Approximate values from a learned model for materials that may not exist.

When amorphous ZrO$_2$–HfO$_2$–La$_2$O$_3$ (59.8 mol% ZrO$_2$, 31.5 mol% HfO$_2$, 8.7 mol% La$_2$O$_3$) is calculated with ML-r²SCAN with HSE06's shift (remark: a learned potential made the glass; this method failed a lab check), the estimated Tauc band gap is 5.2 eV.
When amorphous Sb$_{49}$Te$_{23}$S$_{28}$ (at.%) is calculated with ML-r²SCAN with HSE06's shift (remark: a learned potential made the glass; this method failed a lab check), the estimated Tauc band gap is 0.7 eV.
We ran ML-r²SCAN with HSE06's shift on amorphous Al$_{22}$Ge$_7$Sb$_{58}$Se$_{13}$ (at.%) (remark: a learned potential made the glass; this method failed a lab check) and found that its estimated Tauc band gap is 0.6 eV.
When amorphous Si$_{0.43}$B$_{0.3}$Al$_{0.27}$O$_{0.89}$N$_{0.55}$ is calculated with ML-r²SCAN with HSE06's shift (remark: a learned potential made the glass; this method failed a lab check), the estimated Tauc band gap is 5.3 eV.
When amorphous Si58Ge8Te28S6 is calculated with ML-r²SCAN with HSE06's shift (remark: a learned potential made the glass; this method failed a lab check), the estimated Tauc band gap is 1.0 eV.
When amorphous Si88Y12 oxynitride with 43% N is calculated with ML-r²SCAN with HSE06's shift (remark: a learned potential made the glass; this method failed a lab check), the estimated Tauc band gap is 4.9 eV.
When amorphous Ge$_{18}$Si$_{46}$Se$_{36}$ (at.%) is calculated with ML-r²SCAN with HSE06's shift (remark: a learned potential made the glass; this method failed a lab check), the estimated Tauc band gap is 1.3 eV.
When amorphous In$_9$Si$_{22}$Te$_{69}$ (at.%) is calculated with ML-r²SCAN with HSE06's shift (remark: a learned potential made the glass; this method failed a lab check), the estimated Tauc band gap is 1.0 eV.
We ran ML-r²SCAN with HSE06's shift on amorphous Y$_{0.6}$Hf$_{0.4}$O$_{1.28}$N$_{0.28}$ (remark: a learned potential made the glass; this method failed a lab check) and found that its estimated Tauc band gap is 3.9 eV.
When amorphous Nb$_2$O$_5$–Ta$_2$O$_5$–ZrO$_2$–HfO$_2$ (26.7 mol% Nb$_2$O$_5$, 26 mol% Ta$_2$O$_5$, 30.5 mol% ZrO$_2$, 16.8 mol% HfO$_2$) is calculated with ML-r²SCAN with HSE06's shift (remark: a learned potential made the glass; this method failed a lab check), the estimated Tauc band gap is 4.4 eV.
We ran ML-r²SCAN with HSE06's shift on amorphous Ta$_2$O$_5$–HfO$_2$–Nb$_2$O$_5$ (49.2 mol% Ta$_2$O$_5$, 38.7 mol% HfO$_2$, 12.1 mol% Nb$_2$O$_5$) (remark: a learned potential made the glass; this method failed a lab check) and found that its estimated Tauc band gap is 4.5 eV.
When amorphous SnO$_2$–GeO$_2$–WO$_3$ (66 mol% SnO$_2$, 22 mol% GeO$_2$, 12 mol% WO$_3$) is calculated with ML-r²SCAN with HSE06's shift (remark: a learned potential made the glass; this method failed a lab check), the estimated Tauc band gap is 3.1 eV.